Machine-learning estimates, not calculations

When a pair made of a Fe-for-Zr substitution and a Sr-for-Zr substitution in monoclinic ZrO2 is calculated with estimated HSE06, the binding energy (positive if they attract) (between neutral defects) is 0.94 eV.
When Al on Ca's site next to Nb on Ca's site in CaF2 (Fm-3m) is calculated with ML-estimated HSE06, the binding energy (positive if they attract) (Al_Ca(+1) + Nb_Ca(+2) → Al_Ca–Nb_Ca(+3)) is -0.21 eV.